# Output of a DFT surrogate

ML-r2SCAN+rVV10 with HSE06 band edges gives a film of Cmc2_1 WP2(111) on I-42d CaGeN2(110) (remark: this method failed a lab check) a φBn of 2.01 eV.
ML-r2SCAN+rVV10 with HSE06 band edges gives a film of P6_3mc Ru7B3(0001) on P4_2/mnm MgSb2O6(001) (remark: this method failed a lab check) a φBn of 0.63 eV.
ML-r2SCAN+rVV10 with HSE06 band edges predicts that a film of P6/mmm TaB2(10-11) on Pnma PtSc4(100) (remark: this method failed a lab check) has a φBn of 0.76 eV.
ML-r2SCAN+rVV10 with HSE06 band edges predicts that a film of Pm-3m YMg(100) on Pnma GeS(100) (remark: this method failed a lab check) has a φBn of 0.56 eV.
ML-r2SCAN+rVV10 with HSE06 band edges predicts that a film of R-3m SrSn2As2(0001) on C2/m BaBiO3(010) (remark: this method failed a lab check) has a φBn of -0.24 eV.
ML-r2SCAN+rVV10 with HSE06 band edges predicts that a film of Cmcm CrB(010) on P6_3/m Si3N4(10-10) (remark: this method failed a lab check) has a φBn of 3.51 eV.
ML-r2SCAN+rVV10 with HSE06 band edges gives a film of P2_1/m NbSe3(001) on P4/nmm BiOBr(001) (remark: this method failed a lab check) a φBn of 0.10 eV.
ML-r2SCAN+rVV10 with HSE06 band edges predicts that a film of Fm-3m LaH2(110) on Pnma GeS(100) (remark: this method failed a lab check) has a φBn of 0.28 eV.
ML-r2SCAN+rVV10 with HSE06 band edges gives a film of P6/mmm HfB2(10-11) on P6_3/mmc Al5C3N(0001) (remark: this method failed a lab check) a φBn of 0.60 eV.
ML-r2SCAN+rVV10 with HSE06 band edges predicts that P-3m1 Ag2F(10-10) on R-3m RbErS2(0001) (remark: this method failed a lab check; 4f levels left out) has a φBn of 2.97 eV.
ML-r2SCAN+rVV10 with HSE06 band edges predicts that a film of Pm-3n Nb3Pt(111) on P6_3mc MgTe(10-10) (remark: this method failed a lab check) has a φBn of 1.37 eV.
ML-r2SCAN+rVV10 with HSE06 band edges gives a film of I4_1md NbP(103) on Pnma NdRhO3(011) (remark: this method failed a lab check; 4f levels left out) a φBn of 0.90 eV.
ML-r2SCAN+rVV10 with HSE06 band edges gives a film of Fm-3m Cu(110) on Pmn2_1 AgCu2PS4(010) (remark: this method failed a lab check) a φBn of 1.56 eV.
ML-r2SCAN+rVV10 with HSE06 band edges predicts that a film of P6/mmm NdGa2(0001) on Fm-3m PbS(100) (remark: this method failed a lab check; 4f levels left out) has a φBn of -0.16 eV.
ML-r2SCAN+rVV10 with HSE06 band edges gives a film of P-6m2 LiPd(0001) on Fm-3m LiF(100) (remark: this method failed a lab check) a φBn of 4.97 eV.
ML-r2SCAN+rVV10 with HSE06 band edges predicts that a film of Pm-3m HoMg(100) on C2/m Al2O3(100) (remark: this method failed a lab check; 4f levels left out) has a φBn of 1.05 eV.
ML-r2SCAN+rVV10 with HSE06 band edges predicts that C2/m Ni3Sn4(100) on Pnma CaZrO3(010), fit 2 (remark: this method failed a lab check) has a φBn of 2.04 eV.
ML-r2SCAN+rVV10 with HSE06 band edges gives a film of Pnnm CuSe2(010) on P4/nmm AgLaOS(102) (remark: this method failed a lab check) a φBn of 1.88 eV.
ML-r2SCAN+rVV10 with HSE06 band edges predicts that Pmmn Cu3Al(100) on I41/amd Mg2NF(001) (remark: this method failed a lab check) has a φBn of 1.75 eV.
ML-r2SCAN+rVV10 with HSE06 band edges predicts that a film of Im-3m W(110) on R-3 ZnSnF6(01-12) (remark: this method failed a lab check) has a φBn of 0.71 eV.
ML-r2SCAN+rVV10 with HSE06 band edges predicts that a film of Fm-3m Co2FeAl(100) on Fd-3m Gd2Sn2O7(110) (remark: this method failed a lab check; 4f levels left out) has a φBn of 1.29 eV.
ML-r2SCAN+rVV10 with HSE06 band edges gives a film of P6/mmm ZrB2(10-11) on I4_1/amd TbVO4(110) (remark: this method failed a lab check; 4f levels left out) a φBn of 0.47 eV.
ML-r2SCAN+rVV10 with HSE06 band edges predicts that Fm-3m ScSb(100) on Fm-3m CaS(100) (remark: this method failed a lab check) has a φBn of 1.23 eV.
ML-r2SCAN+rVV10 with HSE06 band edges gives Fm-3m LaSe(100) on P63mc AlN(10-10) (remark: this method failed a lab check) a φBn of 2.12 eV.